| Formula | Symmetry | Functional | Remark | Result |
|---|---|---|---|---|
| LuB₂/F-terminated diamond (001) stack | - | ML-r2SCAN with HSE06 band edges | this method failed a lab check | Φ_Bn 0.91 eV |
| CdMg₄Te₅ | P3m1, trigonal | ML-r2SCAN and r2SCAN+rVV10 | - | static ε_r 7.8 |
| Ra2Ca6Mn7TiO24 | P1 | ML-r2SCAN+U | - | average electron effective mass 0.66 m₀ |
| tetragonal TaO₂ (100)/orthorhombic SrBi₂Ta₂O₉ (110) contact | - | ML-r2SCAN+rVV10 with HSE06 band edges | this method failed a lab check | Φ_Bn 0.02 eV |